Estimated by a model fitted to DFT

Calculations on orthorhombic BaAg2 (112)/tetragonal Ta3B2 (110) with ML-r2SCAN+rVV10 yield a work of separation per unit area of 2.26 J m⁻².
With ML-r2SCAN+rVV10, we obtain for R3m InGaZnO4(11-20) on Pnma GeS(100) a work of separation per unit area of 0.72 J m⁻².
Calculations on tetragonal CoSn2 (110)/rocksaline MgMoN2 (10-10) with ML-r2SCAN+rVV10 (remark: this method failed a lab check: work of separation) yield a work of separation per unit area of 1.5 J m⁻².
Calculations on Fm-3m Ir2P(100) on P-421m BaTe3(001) with ML-r2SCAN+rVV10 (remark: this method failed a lab check: work of separation) yield a work of separation per unit area of 2.74 J m⁻².
With ML-r2SCAN+rVV10, we obtain for tetragonal Ta2B (001)/tetragonal ZrAl3 (001) a work of separation per unit area of 4.27 J m⁻².
Calculations on Cmc21 Ge2ON2(110) on R-3c Ga2O3(01-12) with ML-r2SCAN+rVV10 yield a work of separation per unit area of 2.65 J m⁻².
With ML-r2SCAN+rVV10, we obtain for SnSe (111) [Cmcm]/rhombohedral Bi2Te2S (0001) a work of separation per unit area of 0.28 J m⁻².
Calculations on Fm-3m CoSi2(110) on Fd-3m PrPt2(110) with ML-r2SCAN+rVV10 yield a work of separation per unit area of 3.5 J m⁻².